Machine-learning estimates, not calculations

## Pt(100) on top of Ta3Al2C(100)
estimated r2SCAN+rVV10 results
work of separation: 5.74 J/m²

## Sr(111)/Mo2N(101) stack
estimated r2SCAN+rVV10 results
remark: this method has passed no lab check, and failed one on pairs that react
work of separation: 2.48 J/m²

## YAg(110) on top of BaTe(100)
estimated r2SCAN+rVV10 results
remark: this method failed a lab check: work of separation
work of separation: 0.81 J/m²

## YNiSb(110) on top of RuSb2(110)
estimated r2SCAN+rVV10 results
work of separation: 1.86 J/m²

## Nb2GaC(0001) on top of ScAl3(110)
estimated r2SCAN+rVV10 results
work of separation: 3.5 J/m²

## P63/mmc WB2(0001) on I41/a BaAu2O4(110)
estimated r2SCAN+rVV10 results
remark: this method failed a lab check: work of separation
work of separation: 3.94 J/m²

## I41/amd Mg2NF(001) on Pca21 PtGeSe(010)
estimated r2SCAN+rVV10 results
work of separation: 0.67 J/m²

## F-43m InP(100) on F-43m InAs(100)
estimated r2SCAN+rVV10 results
work of separation: 3.15 J/m²

## CuMnAs(100) on top of CoGa3(001)
estimated r2SCAN+rVV10 results
work of separation: 2.34 J/m²

## MgAu(110) on top of RbTbSe2(10-11)
estimated r2SCAN+rVV10 results
remark: this method failed a lab check: work of separation
work of separation: 0.52 J/m²

## ThNi2(0001) on top of CsN3(110)
estimated r2SCAN+rVV10 results
remark: this method failed a lab check: work of separation
work of separation: 0.31 J/m²

## Ir(001)/Sn-ended CaSnO3(010) stack
estimated r2SCAN+rVV10 results
remark: this method failed a lab check: a work of adhesion's change between two substrates
work of separation: 2.59 J/m²